Estimates for ideal, clean interfaces

Task: estimate the ML-estimated r²SCAN+rVV10 result for Os(0001) deposited on Ti-terminated CaTiO<sub>3</sub>(010) (remark: this method failed a lab check: a work of adhesion's change between two substrates).
Answer: work of separation W<sub>sep</sub> 1.7 J/m^2

Task: estimate the ML-estimated r²SCAN+rVV10 result for cubic NbRh<sub>3</sub>(100) deposited on orthorhombic CoAsS(010) (remark: this method failed a lab check: work of separation).
Answer: work of separation W<sub>sep</sub> 3.2 J/m^2

Q: What does ML-estimated r²SCAN+rVV10 give for cubic Al(111) deposited on rhombohedral LaCuO<sub>2</sub>(01-12) (remark: this method failed a lab check: work of separation)?
A: The work of separation W<sub>sep</sub> is 1.2 J/m^2.

Task: estimate the ML-estimated r²SCAN+rVV10 result for orthorhombic Fe<sub>3</sub>Al<sub>2</sub>Si<sub>4</sub>(010) deposited on 4H SiC(11-20) (remark: this method failed a lab check: work of separation).
Answer: work of separation W<sub>sep</sub> 2.5 J/m^2